Task: estimate the ML-HSE06 result for TlBiSb2S7 in P21/c.
Answer: predicted band gap 1.98 eV

Q: What does ML-HSE06 give for Al2H4BAs2P2O8(PO4) in P-1?
A: The predicted band gap is 5.52 eV.

Task: estimate the ML model of an optimally tuned hybrid with spin-orbit coupling result for Zr₂Tl₄Sn₅TeS₁₇ in P1̄, No. 2.
Answer: predicted band gap 1.65 eV

Task: estimate the ML-HSE06 result for Tl₄Al₆SiS₁₃ in I4̄c2, No. 120.
Answer: predicted band gap 3.43 eV

Task: estimate the ML-HSE06 result for Rb₂Ni₃S₄ in Fmmm, No. 69.
Answer: predicted band gap 2.35 eV

Task: estimate the ML-HSE06+D3 result for Cd₇Ga₈GeSe₁₂Te₈ in P3m1, No. 156.
Answer: predicted band gap 0.69 eV

Q: What does ML-HSE06 give for La₂Ir₃AuGe₄ in P4₂/mmc, No. 131?
A: The predicted band gap is 0.00 eV.

Task: estimate the ML-HSE06 result for Tl5H13N3O5 in P21.
Answer: predicted band gap 2.18 eV